Estimates, from a fitted model

Columns: ML-estimated band gap energy [eV]; ML-estimated formation enthalpy [eV per atom]
Sr$_{1.4}$Ca$_{0.6}$Mn$_3$O$_8$: 1.58, -2.43
CsNb$_3$Se$_{0.1}$Te$_{1.9}$O$_{12}$: 3.45, -2.23
BaTa$_6$Pd$_2$S$_{18}$: 0.81, -1.07
GaAs$_{0.07}$P$_{0.93}$: 2.17, -0.51
Ho$_2$S$_{15}$Sc$_8$: 1.84, -2.21
La$_{1.6}$Gd$_{0.4}$TiO$_5$: 4.05, -3.71
Yb$_2$Ti$_{1.5}$Sn$_{0.5}$O$_7$: 3.53, -3.39
RbSm$_2$Hg$_3$Te$_5$ (Cmcm): 1.27, -0.98
Cs2Cd3(Nd4S7)4: 2.42, -2.13
Mg3Si0.6Sn0.4Se: 1.00, -0.68
In$_{0.76}$Ga$_{1.24}$CuSe$_{3.5}$: 1.43, -0.62
Al$_{0.91}$B$_{0.09}$N: 5.86, -1.57
MnCr$_2$Se$_4$: 1.13, -0.76
Sr2NiTeSe6 (I4/m): 0.84, -0.95
In$_{0.55}$Ga$_{0.45}$As: 0.74, -0.33
HgBr0.85Se0.15F: 2.71, -1.10